Approximate values: calculated results with some random noise added.

Applied to La_Hf–Y_Hf in hafnia (Pca2₁), approximate HSE gives the metastable (−/2−) double acceptor level below the conduction band as about 4.87 eV.
Modelling N_O–Zr_La in A-lanthana (remark: the host may rearrange around N_O–Zr_La(+5); N_O–Zr_La(+5) may not be converged) with approximate HSE, one finds that the metastable (5+/4+) transition level below the conduction band is 3.82 eV.
With the approximate HSE functional, the metastable (+/0) donor level below the conduction band for C on P's site next to Zn on In's site in zinc-blende InP (F-43m) works out to 0.8 eV.
The metastable (0/−) acceptor level below the conduction band obtained with approximate HSE for Hᵢ in alpha-quartz silicon dioxide is 2.92 eV.
If you need the metastable (−/2−) double acceptor level below the conduction band for Mg_Al–Hᵢ in rhombohedral LAO (R3̄c), approximate HSE gives 2.14 eV.
For N_O in m-hafnia, the metastable (2+/+) double donor level below the conduction band at the approximate HSE level of theory is 3.32 eV.
As for In_Hf–Sn_Hf in m-hafnia, the metastable (−/2−) double acceptor level below the conduction band with approximate HSE comes out at 0.70 eV.
For the metastable (4+/3+) transition level below the conduction band for N_O–Ti_Hf in ferroelectric orthorhombic hafnia, the approximate HSE value is about 5.19 eV.
The approximate HSE data give the metastable (2+/+) double donor level below the conduction band for Sb_Si–Fᵢ in diamond cubic silicon as about -0.1 eV.
